Output of a DFT surrogate for materials that may not exist

Cs₃Rb₂Ge₅Cl₅F₁₀ (space group #4)
functional: ML-r2SCAN+rVV10
electron effective mass m*: 1.65 m0

Ca2ZnSi2As2P2 (space group P-1), interstitial Ca
functional: ML-HSE
remark: further charges may be stable
ε(+/0) − Ev: 1.19 eV

non-crystalline Se₆₈Si₂₀Te₁₂
functional: ML-r2SCAN+rVV10
remark: a learned potential made the glass
modulus of elasticity in tension: 12.6 GPa

LaVOSe₂ (space group #12)
functional: ML-r²SCAN
room-temperature resistivity: 128 μΩ-cm

Ti₃TeS₅ (space group #8)
functional: ML-r²SCAN
K0: 27.3 GPa

CdZnSi2P4 (space group I-4), Li on Cd's site
functional: ML-r2SCAN with HSE06 band edges
remark: further charges may be stable
acceptor ionization energy (0/−): 0.05 eV

Nb₄N₅ deposited on Si(001), with interfacial Sn
functional: ML-r²SCAN
interface energy per unit area: 1.54 J m⁻²

MgGa₆Si₂N₈ (space group #4)
functional: ML-HSE
estimated bandgap: 2.78 eV

ScTa₇O₁₉ (space group #188)
functional: ML-r²SCAN
remark: without LO-TO splitting
highest phonon wavenumber at q = 0 (without LO–TO splitting): 968 1/cm

Mg₃Sc₂Mo₄N₁₀ (space group #36), T = 300 K
functional: ML-r²SCAN
lattice contribution to thermal conductivity in the isotopically pure limit: 19.2 W/mK

CrNi₅ (space group #189)
functional: ML-r²SCAN
unscreened plasma frequency: 3.26 eV

(100) C₂₆H₂₂O₁₀ surface (space group #2)
functional: ML-r2SCAN+rVV10
ionisation energy: 5.51 eV